Surrogate-model predictions

Pt2Te3(0001) [R-3m]/K2PdCl6(100) [Fm-3m] by ML-r2SCAN+rVV10 (remark: this method failed a lab check: work of separation) → ideal work of separation 0.18 J/m2
MnIr(101) [P4/mmm]/Y2BiO2(001) [I4/mmm] by ML-r2SCAN+rVV10 → ideal work of separation 2.56 J/m2
TaON(100) [P21/c]/Sr2Ge(100) [Pnma] by ML-r2SCAN+rVV10 → ideal work of separation 1.46 J/m2
LaPb3(111) [Pm-3m]/TiB2(0001) [P6/mmm] by ML-r2SCAN+rVV10 → ideal work of separation 3.12 J/m2